# Estimates from a network trained on simulations for possibly hypothetical materials (not first-principles results)

Formula & Symmetry & Functional & Static dielectric constant \\
\hline
TlY(SeO4)2 & I-4 & ML-r2SCAN & 16.3 \\
AgSb3S5 & C2/m & ML-r²SCAN and r²SCAN+rVV10 & 107 \\
Se2Sb2O9 & Cc & ML-r2SCAN & 15.4 \\
La2Sm2PbCO11 & P-3m1 & ML-r²SCAN and PBEsol & 19.8 \\
Mn2V3ZnO11 & Fm-3m & ML-r²SCAN+U and HSE06 & 17.0 \\
Li5TaO5 & C2/m & ML-r²SCANh & 19.7 \\
RbScO2 & R-3m & ML-r2SCAN & 17.0 \\
Ba8As5At & P-3 & ML-r2SCAN & 20.8 \\